ML-PBEsol gives orthorhombic B₂ScV in Pmma, No. 51 a B_0 of 186 GPa.
ML-r2SCAN+rVV10 gives monolayer SnSe contacted by Ta₂Se an ideal work of separation (unrelaxed) of 0.38 J m⁻².